crystal & symmetry & system & theory & remark & result \\
\hline
InP3 on Ge(110) & - & - & ML-r2SCAN with HSE06 band edges & this method failed a lab check & Ec − EF at the interface 0.49 eV \\
bcc Rh & - & single iron impurity atom & ML-r2SCAN & - & solution energy E_sol (elemental solute reference) -0.47 eV \\
CoBaGe & P4/nmm & - & ML-r2SCAN & - & bulk modulus 24.5 GPa \\
film of Fm-3m Rh(110) on I-42d AgGaTe2(110) & - & - & ML-r2SCAN+rVV10 with HSE06 band edges & this method failed a lab check & Ec − EF at the interface 0.47 eV \\
amorphous Si98Cu2 oxide & - & - & ML-r2SCAN+rVV10 & a learned potential made the glass & E-modulus 68 GPa \\
ScSi–β-Ga2O3(-201) interface & - & - & ML-r2SCAN with HSE06 band edges & this method failed a lab check & Ec − EF at the interface -0.26 eV \\
AgBe2InS4 & I-42m & In and Be on each other's sites, charge: 0 & ML-r2SCAN & - & E_f (close antisite pair) 0.23 eV \\
Pbcn CaB2O4(001) deposited on I4/mmm Na2HgO2(110), coincidence cell 4 & - & - & ML-r2SCAN+rVV10 with HSE06 band edges & - & ΔEv (film relative to the substrate) -0.93 eV \\